A fitted model's guesses for materials that may not exist

We ran ML-r2SCAN+rVV10 with HSE06 band edges on fluorine on the sulfur site (FS) in ZnCu2GeS4 (I-42m) (optimal growth conditions for forming the defect) (remark: further charges may be stable) and found that its defect formation energy at mid-gap is 1.56 eV.
We ran ML-r2SCAN with HSE06 band edges on Be on B's site in SiBC2 (F-43m) (in the growth that favours it most) (remark: further charges may be stable) and found that its defect formation energy at mid-gap is 0.96 eV.
We ran ML-r2SCAN with HSE06 band edges on chlorine on the oxygen site (ClO) in MgBa2Si2O7 (P-421m) (optimal growth conditions for forming the defect) (remark: further charges may be stable) and found that its defect formation energy at mid-gap is 1.36 eV.
We ran ML-r2SCAN with HSE06 band edges on aluminum on the gallium site (AlGa) in GaLu5S9 (P-1) (optimal growth conditions for forming the defect) (remark: further charges may be stable) and found that its defect formation energy at mid-gap is 0.06 eV.
When tin on the selenium site (SnSe) in RhAgSe2 (C2/m) (optimal growth conditions for forming the defect) is calculated with ML-r2SCAN+rVV10 with HSE06 band edges (remark: further charges may be stable), the defect formation energy at mid-gap is 1.88 eV.
When fluorine on the oxygen site (FO) in Al4SrO7 (C2/c) (optimal growth conditions for forming the defect) is calculated with ML-r2SCAN with HSE06 band edges (remark: further charges may be stable), the defect formation energy at mid-gap is -0.12 eV.
We ran ML-r2SCAN+rVV10 with HSE06 band edges on Ga vacancy in Ba2Ga8Au2Se15 (Cc) (in the growth that favours it most) (remark: further charges may be stable) and found that its defect formation energy at mid-gap is 1.13 eV.
When F on O's site in Ca4Bi2O (I4/mmm) (in the growth that favours it most) is calculated with ML-r2SCAN+rVV10 with HSE06 band edges (remark: further charges may be stable), the defect formation energy at mid-gap is -0.16 eV.
We ran an ML model of the study of a defect (r2SCAN+rVV10, against HSE06's band edges) on lead on the thallium site (PbTl) in LuTlTe2 (R-3m) (remark: further charges may be stable) and found that its ΔEf of the defect at midgap under optimal growth conditions for its formation is 0.74 eV.
When sulfur on the antimony site (SSb) in RuNbSb (F-43m) (optimal growth conditions for forming the defect) is calculated with ML-r2SCAN with HSE06 band edges (remark: further charges may be stable), the defect formation energy at mid-gap is 1.53 eV.
When niobium on the tungsten site (NbW) in W2HfO8 (P213) (optimal growth conditions for forming the defect) is calculated with ML-r2SCAN with HSE06 band edges (remark: further charges may be stable), the defect formation energy at mid-gap is 1.21 eV.
We ran ML-r2SCAN with HSE06 band edges on carbon on the nitrogen site (CN) in Ga2Ca3N4 (C2/c) (optimal growth conditions for forming the defect) (remark: further charges may be stable) and found that its defect formation energy at mid-gap is 2.51 eV.
When silicon on the tantalum site (SiTa) in TaLiO3 (R3c) (optimal growth conditions for forming the defect) is calculated with ML-r2SCAN with HSE06 band edges (remark: further charges may be stable), the defect formation energy at mid-gap is 1.29 eV.
When indium on the thulium site (InTm) in In3TmSe4 (Cc) (optimal growth conditions for forming the defect) is calculated with ML-r2SCAN+rVV10 with HSE06 band edges (remark: further charges may be stable), the defect formation energy at mid-gap is 0.24 eV.
We ran ML-r2SCAN with HSE06 band edges on Ge on Ni's site in Ni2GeO4 (Imma) (in the growth that favours it most) (remark: further charges may be stable) and found that its defect formation energy at mid-gap is 0.89 eV.
We ran ML-r2SCAN+rVV10 with HSE06 band edges on an antimony vacancy (VSb) in Ga2Ca5Sb6 (Pbam) (optimal growth conditions for forming the defect) (remark: further charges may be stable) and found that its defect formation energy at mid-gap is 0.98 eV.